Surrogate-model predictions

crystal; method; remark; work of separation [J/m²]
Pm-3m Ni3Si (111)/P63/mmc Ta4AlC3 (0001) interface; ML-estimated r2SCAN+rVV10; -; 5
I41md NbAs(001) on P21 HfZrO4(001) [ferroelectric hafnia (100)]; ML-estimated r2SCAN+rVV10; this method failed a lab check: work of separation; 2.5
Cmcm BaPd (010)/P4/mbm RbAlF4 (001) interface; ML-estimated r2SCAN+rVV10; this method failed a lab check: work of separation; 0.2
Pna21 MgGeN2(010) on P-4m2 AlGaAs2(100) [zincblende (110)]; ML-estimated r2SCAN+rVV10; -; 1.2
Pnma Sr2Sn (100)/Pmc21 AlInN2 (010) [wurtzite (10-10)] interface; ML-estimated r2SCAN+rVV10; -; 1.8
Fd-3m SrPd2(111) on Pm-3m BaMoO3(100); ML-estimated r2SCAN+rVV10; -; 1.7
I4/mmm TiAl3 (001)/Pm-3m ScPt3 (100) interface; ML-estimated r2SCAN+rVV10; -; 5.9
Fm-3m Cu (111)/Cmcm Pd3S (001) interface; ML-estimated r2SCAN+rVV10; -; 2.5
Cmcm LaRh (111)/Im-3m Nb (100) interface; ML-estimated r2SCAN+rVV10; -; 3.1
Fm-3m Pb(110) on Pm-3m Ni3Si(100); ML-estimated r2SCAN+rVV10; -; 2.9
Fm-3m PbF2 (110)/I4/mmm Bi2O2Te (103) interface; ML-estimated r2SCAN+rVV10; -; 0.4
I4/mcm Hf2Ge (101)/I-42d MgGeAs2 (110) interface; ML-estimated r2SCAN+rVV10; this method failed a lab check: work of separation; 1.8
P6/mmm YSi2 (11-20)/Cmcm CrB (111) interface; ML-estimated r2SCAN+rVV10; -; 2.7
P6/mmm LaGa2 (0001)/Pm-3m HfRu (100) interface; ML-estimated r2SCAN+rVV10; -; 3.9
Fm-3m Cu (110)/P-31m CaSb2O6 (10-11) interface; ML-estimated r2SCAN+rVV10; this method failed a lab check: work of separation; 1.5
R-3m LiRhO2 (10-14)/Cmcm Sr3Sn2O7 (100) interface; ML-estimated r2SCAN+rVV10; -; 1
P63/mmc Ti2InN (0001)/P4/nmm BiOBr (001) interface; ML-estimated r2SCAN+rVV10; this method failed a lab check: work of separation; 1.6
P21/c Sr2B2O5 (001)/Pnma BaCu2S2 (100) interface; ML-estimated r2SCAN+rVV10; -; 1.2
Cmcm NiB (010)/R-3m LiPb (01-12) interface; ML-estimated r2SCAN+rVV10; -; 1.8
Im-3m Na (110)/Pm-3m YZn (110) interface; ML-estimated r2SCAN+rVV10; -; 0.9
Fm-3m SrSe (100)/Pca21 HfO2 (100) interface; ML-estimated r2SCAN+rVV10; -; 0.8
Fm-3m Rh (111)/Fm-3m RbBr (100) interface; ML-estimated r2SCAN+rVV10; this method failed a lab check: work of separation; 0.5
Pnma Pt2Ge3 (100)/Pbcn Mo2C (101) interface; ML-estimated r2SCAN+rVV10; -; 3.9
Fd-3m Si(100) on I4/mcm AgAuF4(100); ML-estimated r2SCAN+rVV10; -; 3.9